# Predictions of a model fitted to DFT (not calculations)

formula & functional & remark & formation energy relative to the pure elements [eV/atom] \\
\hline
amorphous gallium germanium indium tin oxide (Ge/(Ga+Ge+In+Sn) = 0.2, In/(Ga+Ge+In+Sn) = 0.12, Sn/(Ga+Ge+In+Sn) = 0.06) & ML-r²SCAN+rVV10 & a learned potential made the glass & -1.9 \\
amorphous S-Se-Ge (40 at.% Se and 9 at.% Ge, balance S) & ML-r²SCAN+rVV10 & a learned potential made the glass & 0.0 \\
amorphous LaAlHfON (19.2 at.% La, 16.2 at.% Al, 7.3 at.% Hf, 36.7 at.% O and 20.6 at.% N) & ML-r²SCAN+rVV10 & a learned potential made the glass & -2.8 \\
amorphous Ge-Se-S (33 at.% Se and 17 at.% S, balance Ge) & ML-r²SCAN+rVV10 & a learned potential made the glass & -0.1 \\
amorphous SrTeON (47.1 at.% Sr, 3 at.% Te, 43.4 at.% O and 6.5 at.% N) & ML-r²SCAN+rVV10 & a learned potential made the glass & -2.6 \\
amorphous H-C-Al (35 at.% C and 17 at.% Al, balance H, 1.766 g/cc) & ML-r²SCAN+rVV10 & a learned potential made the glass & -0.1 \\
amorphous SiAlBON (22 at.% Si, 17.8 at.% Al, 2.5 at.% B, 24.2 at.% O and 33.5 at.% N) & ML-r²SCAN+rVV10 & a learned potential made the glass & -1.9 \\
amorphous tin aluminum zinc gallium oxide (Al/(Sn+Al+Zn+Ga) = 0.29, Zn/(Sn+Al+Zn+Ga) = 0.22, Ga/(Sn+Al+Zn+Ga) = 0.08) & ML-r²SCAN+rVV10 & a learned potential made the glass & -2.1 \\
amorphous B39C40N21 at 1.877 g/cm³ & ML-r²SCAN+rVV10 & a learned potential made the glass & -0.1 \\
amorphous Hf43Zr42Ti8Al7 oxide & ML-r²SCAN+rVV10 & a learned potential made the glass & -3.6 \\
amorphous Mo41Ca28Sr21B10 oxynitride with 28% N & ML-r²SCAN+rVV10 & a learned potential made the glass & -2.4 \\
amorphous SiZrAlON (32.7 at.% Si, 5.4 at.% Zr, 3.3 at.% Al, 13.5 at.% O and 45.1 at.% N) & ML-r²SCAN+rVV10 & a learned potential made the glass & -1.6 \\